Surrogate-model predictions

| compound | method | remark | separation work [J m⁻²] |
|---|---|---|---|
| P4/mbm V3B2(110) on Im-3m Ta(110) | surrogate r2SCAN+rVV10 | - | 6.19 |
| Pm-3m NbIr3(110) on Pnma Ni2Ge(100) | surrogate r2SCAN+rVV10 | - | 4.61 |
| V(110) grown on KLaO2(0001) | surrogate r2SCAN+rVV10 | this method failed a lab check: work of separation | 0.43 |
| WTe2(001) grown on Rh(111) | surrogate r2SCAN+rVV10 | - | 1.66 |
| Cmcm ZrSi2(001) on F-43m ZnS(100) | surrogate r2SCAN+rVV10 | this method failed a lab check: work of separation | 1.17 |
| Y2BiO2(001) grown on Ba2ZrO4(001) | surrogate r2SCAN+rVV10 | this method failed a lab check: work of separation | 0.49 |
| BaO(100) grown on Sr4P2O(001) | surrogate r2SCAN+rVV10 | - | 0.66 |
| Fd-3m HfMo2(111) on Cmcm TlI(010) | surrogate r2SCAN+rVV10 | this method failed a lab check: work of separation | 1.42 |
| P-3m1 La2O3(0001) on P-3m1 Nd2O2S(0001) | surrogate r2SCAN+rVV10 | - | 2.08 |
| Gd3NbO7(100) grown on YAlO3(100) | surrogate r2SCAN+rVV10 | - | 2.06 |
| Mg(10-11) grown on LiCoO2(0001) | surrogate r2SCAN+rVV10 | this method failed a lab check: work of separation | 0.45 |
| Fd-3m HfW2(100) on P-6m2 NbN(10-10) | surrogate r2SCAN+rVV10 | - | 3.5 |